# Estimates from a network trained on simulations for materials that may not exist (not simulated directly)

Crystal	Space group	Method	Re(ε) at 633 nm
BaGa₂Ni₄	#136	ML-r²SCAN	-6.0
BPtRe₅	#160	ML-r²SCAN	3.7
RhPd14Sb	Amm2	ML-r²SCAN	-13.7
IrMg₅Y	#63	ML-r²SCAN	-12.6
NdRuSi₃	#107	ML-r²SCAN	1.1
FMo	#221	ML-r²SCAN	1.9
Fe₂Mg₅	#194	ML-r²SCAN	-8.8
Ta5MnRu6	Immm	ML-r²SCAN	14.6
Ag₁₈CaLa₂Zn₁₈	#71	ML-r²SCAN	-16.8
BPdZr₄	#124	ML-r²SCAN	-5.9
LaRuIrCu2	I-4m2	ML-r²SCAN	-2.4
IrRh₇Sc₄Zn	#149	ML-r²SCAN	-4.4